Approximate values from a learned model for known or invented materials (not first-principles results)

Task: estimate the ML-r²SCAN+rVV10 result for ScOF (P42/m).
Answer: bulk modulus K 150 GPa

Q: What does ML-r²SCAN give for a neutral Rb vacancy in Rb3Mg4Te4MoW2 (P42/nnm) (Rb-rich)?
A: The E_form is 1.36 eV.

Q: What does an ML model of the study of a defect (r²SCAN, against HSE06's band edges) give for S vacancy in BaSc2Ag10S9 (C2) (remark: further charges may be stable)?
A: The energy of formation of the defect with the Fermi energy at the gap centre, in the growth limit that favours it is 1.74 eV.

Task: estimate the ML-HSE06 on a learned potential's paths result for indium vacancy hopping in ordered In0.5Al0.5P (P-4m2, No. 115) (ion charge: 3, path: the easiest).
Answer: activation energy for migration 1.63 eV

Q: What does ML-r²SCAN+rVV10 with HSE06 band edges give for the hexagonal tungsten diselenide (0001)/orthorhombic palladium tetrafluoride (100) interface?
A: The valence band offset of the film with respect to the substrate is 1.91 eV.

Task: estimate the ML-r²SCAN on a learned potential's paths result for indium vacancy hopping in intermetallic Al3In2Pd3Pt3 (P4/mmm, No. 123) (path: the easiest).
Answer: activation energy for migration 0.86 eV

Q: What does ML-r²SCAN with hybrid band edges give for the Sn0.6Al0.4N1.2–4H-SiC interface (remark: a learned potential made the glass; this method failed a lab check)?
A: The electron barrier height is -1.32 eV.

Task: estimate the ML-r²SCAN+rVV10 result for H6 N2 S3 Sb12 (P-1, No. 2).
Answer: ΔH_f -0.16 eV atom⁻¹

Task: estimate the ML-r²SCAN+rVV10 result for the palladium(001)/B-terminated rhenium diboride (0001) interface (remark: this method failed a lab check).
Answer: ideal work of separation (W_sep) 3.51 J/m2

Task: estimate the ML-r²SCAN result for Zr2Ti2PN (I4mm).
Answer: predicted band gap E_g 0.00 eV

Q: What does ML-r²SCAN give for one arsenic and one nickel atom with their lattice sites swapped in strontium nickel arsenide (SrNi2As2) (Pna2_1, No. 33) (charge: 0)?
A: The site-exchange energy for two neighboring atoms is 2.36 eV.

Q: What does ML-r²SCAN+U give for copper cadmium oxide (CuCdO2) (Cmcm, No. 63)?
A: The m_h is 1.35 m₀.

Q: What does ML-r²SCAN give for the (100) surface of CsSi2LaO6 (I41/acd)?
A: The IP is 5.77 eV.

Task: estimate the ML-r²SCAN result for Tl3Co deposited on hafnium silicate (remark: a learned potential made the glass).
Answer: rigid work of separation 0.27 J/m2

Task: estimate the ML-r²SCAN result for SiYOx glass (Si:Y = 86:14) (remark: a learned potential made the glass).
Answer: formation energy per atom (ΔE_f) -3.02 eV atom⁻¹

Task: estimate the ML-r²SCAN result for La0.75Ta0.19Al0.06Ox glass (remark: a learned potential made the glass).
Answer: ε(0) 24.2

Q: What does ML-GGA-PBEsol give for Ba2Y10SbPd2Au (Pc)?
A: The ΔH_f is -0.44 eV atom⁻¹.

Task: estimate the ML-r²SCAN+rVV10 result for Si0.6P0.28B0.06Al0.06Ox glass (remark: a learned potential made the glass).
Answer: material density 2.29 g/cm³

Task: estimate the ML-r²SCAN result for a film of niobium trialuminide on N-terminated diamond(110).
Answer: interface energy 4.98 J/m2

Task: estimate the ML-r²SCAN+U result for nickel vanadium oxide (Ni4V9O27) (P-1, No. 2).
Answer: m_e* 10.4 m₀

Q: What does ML-r²SCAN give for the (01-12) surface of calcium lead oxide (Ca4PbO6) (R-3c, No. 167) (from the bulk band edges)?
A: The IP is 4.20 eV.

Q: What does ML-r²SCAN+U give for Mg1 Ni4 O27 Si2 W6 (P-1, No. 2)?
A: The predicted band gap E_g is 3.21 eV.

Q: What does ML-r²SCAN give for LaSe on AlAs(001)?
A: The interface energy is 0.43 J/m2.

Q: What does ML-r²SCAN give for the (011) surface of Sr2Sb2O7 (Imma) (from the bulk band edges)?
A: The IP is 6.40 eV.